Approximate values from a learned model for materials that may not exist

Task: estimate the ML-r2SCAN+rVV10 result for a neutral In vacancy in PuIn2GeTe3 in P4/n (In-rich).
Answer: formation enthalpy 1.16 eV

Q: What does ML-r2SCAN give for a neutral Ir vacancy in Dy₆IrBr₁₂ in R3̄ (under iridium-rich conditions)?
A: The formation enthalpy is 2.56 eV.

Task: estimate the ML-r2SCAN result for a neutral La vacancy in CaLaFe₂Ge₄ in Cm (under lanthanum-rich conditions).
Answer: formation enthalpy 3.97 eV

Q: What does ML-r2SCAN give for a neutral La vacancy in double perovskite NaLa₂TaO₆ (under lanthanum-rich conditions)?
A: The formation enthalpy is 12.82 eV.

Q: What does ML-r2SCAN give for a neutral N vacancy in SrY₅N₆ in C2/m (under nitrogen-rich conditions)?
A: The formation enthalpy is -0.17 eV.

Q: What does ML-r2SCAN give for a neutral Se vacancy in CaLu₂CeSe₆ in C2/m (under selenium-rich conditions)?
A: The formation enthalpy is 2.93 eV.

Task: estimate the ML-r2SCAN result for a neutral Ca vacancy in Ca₃Ag₄Pd₄ in Immm (under calcium-rich conditions).
Answer: formation enthalpy 3.05 eV

Q: What does ML-r2SCAN give for a neutral Ge vacancy in Ge₂RhGa₂ in C2/m (under germanium-rich conditions)?
A: The formation enthalpy is 0.77 eV.